Learned estimates of DFT results for materials that may not exist.

[ML-r2SCAN+rVV10] VO₂Br (Pnma, No. 62), (100) surface: ionisation energy = 7.70 eV
[ML-DFT-HSE06] amorphous Ge63Se37 (remark: a learned potential made the glass): predicted electronic band gap ignoring tail states = 1.57 eV